According to ML-r²SCAN, HfMoTc$_{2}$ (Fm-3m, No. 225) has an unscreened intraband plasma energy of 4.04 eV.
At the ML-r²SCAN level, LaHf$_{4}$N$_{6}$ (Cmcm, No. 63) shows an unscreened intraband plasma energy of 2.87 eV.
According to ML-r²SCAN, Ca$_{2}$LaAl$_{6}$ (P6/mmm, No. 191) has an unscreened intraband plasma energy of 4.15 eV.
At the ML-r²SCAN level, CaAg$_{8}$Ga$_{4}$ (I4/mmm, No. 139) shows an unscreened intraband plasma energy of 5.53 eV.
At the ML-r²SCAN level, Mg$_{2}$Rh$_{5}$B$_{2}$As (P4/mbm, No. 127) shows an unscreened intraband plasma energy of 3.39 eV.
At the ML-r²SCAN level, Sr$_{2}$Pd$_{4}$Ga$_{3}$Sn (P-4m2, No. 115) shows an unscreened intraband plasma energy of 4.71 eV.
At the ML-r²SCAN level, MgIr$_{8}$Te$_{2}$ (C2/m, No. 12) shows an unscreened intraband plasma energy of 2.85 eV.
According to ML-r²SCAN, Mg6InGa2 (C2/m) has an unscreened intraband plasma energy of 6.92 eV.
According to ML-r²SCAN, HfSiPdRh$_{2}$ (P4/mbm, No. 127) has an unscreened intraband plasma energy of 3.47 eV.
According to ML-r²SCAN, FrSiTl2 (Cmcm, no. 63) has an unscreened intraband plasma energy of 2.89 eV.
At the ML-r²SCAN level, A15 V$_{3}$Rh shows an unscreened intraband plasma energy of 3.81 eV.
At the ML-r²SCAN level, LaAu$_{2}$BSb (I4mm, No. 107) shows an unscreened intraband plasma energy of 4.04 eV.